# Estimates from a network trained on simulations for known or invented materials (not simulated directly)

LaAu2Sn2 (space group P21/m) by ML-r2SCAN → elastic constant (C13) 73 GPa
CaZn3Al (space group I4mm) by ML-r2SCAN → elastic constant (C13) 53 GPa
N16Se3 (space group R-3m) by ML-r²SCAN+rVV10 → elastic constant (C13) 9 GPa
TiRhPdIn (space group Amm2) by ML-r2SCAN → elastic constant (C13) 132 GPa
Al5Sb3Se3 (space group Pmm2) by ML-r²SCAN+rVV10 → elastic constant (C13) 28 GPa
NiPtTe4 (space group P2/m) by ML-r²SCAN+rVV10 → elastic constant (C13) 31 GPa
Ti6Al2P (space group P-62m) by ML-r2SCAN → elastic constant (C13) 95 GPa
Hf2Pt3Ge (space group R-3m) by ML-r2SCAN → elastic constant (C13) 137 GPa
Zr2Zn3AgSn4Au3 (space group Pmm2) by ML-r2SCAN → elastic constant (C13) 75 GPa
SrCoCl5 (space group C2/m) by ML-r²SCAN+U → elastic constant (C13) 13 GPa
Ba2Au2In (space group Immm) by ML-r2SCAN → elastic constant (C13) 31 GPa
Hf10Cu3As5Rh2 (space group P-1) by ML-r2SCAN → elastic constant (C13) 102 GPa
Zr2C3Pd (space group Pc) by ML-r2SCAN → elastic constant (C13) 141 GPa
BaSrZn2Se2S2O16 (space group P21/c) by ML-r2SCAN → elastic constant (C13) 37 GPa
Y24MgAl16Sn8Ge7 (space group P21/m) by ML-r2SCAN → elastic constant (C13) 39 GPa
CaZr4Ga8Pd6Pt (space group P3m1) by ML-r2SCAN → elastic constant (C13) 87 GPa